Estimated by a model fitted to DFT

fcc Cu(111)/B2 VTc(100) was studied in ML-estimated r2SCAN+rVV10, where its work of interfacial separation equals 3.68 J/m².

hexagonal Co(10-10)/half-Heusler VFeSb(110) was studied in ML-estimated r2SCAN+rVV10 (remark: this method failed a lab check: work of separation), where its work of interfacial separation equals 3.43 J/m².

orthorhombic Ni2Ge(100)/tetragonal MnIr(112) was studied in ML-estimated r2SCAN+rVV10, where its work of interfacial separation equals 3.82 J/m².

Within ML-estimated r2SCAN+rVV10, cubic HfB12(110)/CsCl-type LiTl(100) is found to have a work of interfacial separation of 2.62 J/m².

Pm-3m HoTl(110) on P2/c InNbO4(110) was studied in ML-estimated r2SCAN+rVV10 (remark: this method failed a lab check: work of separation), where its work of interfacial separation equals 2.69 J/m².

Within ML-estimated r2SCAN+rVV10, cubic GeTe(110)/γ-Sr2GeSe4(010) is found to have a work of interfacial separation of 0.46 J/m².

orthorhombic BaGeO3(001)/tetragonal LaOBr(001) was studied in ML-estimated r2SCAN+rVV10, where its work of interfacial separation equals 0.27 J/m².

cubic Ir(111)/tetragonal FeNi(100) was studied in ML-estimated r2SCAN+rVV10, where its work of interfacial separation equals 5.1 J/m².

Within ML-estimated r2SCAN+rVV10, Cmcm Nb2B3(010) on Pnma TiSi(001) is found to have a work of interfacial separation of 3.76 J/m².

cubic BAs(110)/spinel ZnCr2O4(110) was studied in ML-estimated r2SCAN+rVV10, where its work of interfacial separation equals 1.96 J/m².

Within ML-estimated r2SCAN+rVV10, cubic CsH(100)/cubic Cs2GeF6(111) is found to have a work of interfacial separation of 0.21 J/m².

Within ML-estimated r2SCAN+rVV10, AlB2-type ThNi2(0001)/hexagonal NiSb(0001) is found to have a work of interfacial separation of 4.5 J/m².